Output of a DFT surrogate for real and hypothetical materials (not calculations):

C5H4BrClAuN in P21/c by ML-r2SCAN+rVV10 shifted to the HSE06 gap -> birefringence Δn at 589 nm 0.29
Ca3Cu4Si4 in Immm, #71 by ML-DFT-r2SCAN -> interband part of Im ε(ω) at a photon energy of 5 eV 6.83
Cu2Mo2Te5 in P1, #1 by ML-r2SCAN+rVV10 -> density 7.13 g/cm3
Cd2MgO8V2 in P21, #4 by ML-DFT-r2SCAN -> F_vib(298 K) 36 meV per atom